Estimates for ideal, clean interfaces

Rh(001)/LaPO4(001) interface
functional: surrogate r2SCAN+rVV10
remark: this method failed a lab check: a work of adhesion's change between two substrates
work of separation: 1.02 J/m²

hexagonal ScB2(0001) deposited on tetragonal AgAlTe2(103)
functional: surrogate r2SCAN+rVV10
remark: this method failed a lab check: work of separation
work of separation: 2.21 J/m²

hexagonal Ru(10-10) deposited on tetragonal CaZnF4(101)
functional: surrogate r2SCAN+rVV10
remark: this method failed a lab check: work of separation
work of separation: 1.17 J/m²

Li(110)/NbN(001) interface
functional: surrogate r2SCAN+rVV10
remark: this method has passed no lab check, and failed one on pairs that react
work of separation: 1.68 J/m²

Fd-3m Bi2Ru2O7(110) on R32 Ni3Se2(11-20)
functional: surrogate r2SCAN+rVV10
work of separation: 2.33 J/m²

hexagonal Dy(10-10) deposited on cubic NaCl(100)
functional: surrogate r2SCAN+rVV10
remark: this method failed a lab check: work of separation
work of separation: 0.38 J/m²

CoAl(110)/Li3PO4(110) interface
functional: surrogate r2SCAN+rVV10
remark: this method failed a lab check: a work of adhesion's change between two substrates
work of separation: 0.52 J/m²

Fm-3m Mg2Sn(111) on P-3m1 Ge2Sb2Te5(0001)
functional: surrogate r2SCAN+rVV10
work of separation: 0.5 J/m²

Cmcm BaZnOS(010) on C2/m Sc2Si2O7(110)
functional: surrogate r2SCAN+rVV10
work of separation: 0.58 J/m²

Pb(111)/B-terminated W2B(001) interface
functional: surrogate r2SCAN+rVV10
remark: this method has passed no lab check, and failed one on pairs that react
work of separation: 1.43 J/m²

K(110)/ZnO(11−20) interface
functional: surrogate r2SCAN+rVV10
remark: this method failed a lab check: a work of adhesion's change between two substrates
work of separation: 0.77 J/m²

Fm-3m GdSb(100) on Pm-3m RuAl(100)
functional: surrogate r2SCAN+rVV10
work of separation: 3.24 J/m²

La(111)/La2SiO5(−101) interface
functional: surrogate r2SCAN+rVV10
remark: this method failed a lab check: a work of adhesion's change between two substrates
work of separation: 1.22 J/m²

orthorhombic Co2Si(001) deposited on hexagonal BaNiO3(10-10)
functional: surrogate r2SCAN+rVV10
remark: this method failed a lab check: work of separation
work of separation: 0.9 J/m²

P63/mmc TiSe(10-10) on I-42d CaGeN2(001)
functional: surrogate r2SCAN+rVV10
remark: this method failed a lab check: work of separation
work of separation: 1.59 J/m²

hexagonal NbN(10-10) deposited on tetragonal Cu2ZnGeTe4(001)
functional: surrogate r2SCAN+rVV10
remark: this method failed a lab check: work of separation
work of separation: 0.97 J/m²